ML estimates (not calculations)

Rb3Fe7Ni2O10F8 (space group I4) / ML-PBEsol+U / ε_∞ 4.40
a-C0.57Si0.24H0.11N0.08 (ρ = 3.173 g/cm³) / ML-r2SCAN+rVV10 (remark: a learned potential made the glass) / formation energy relative to the pure elements 0.26 eV atom⁻¹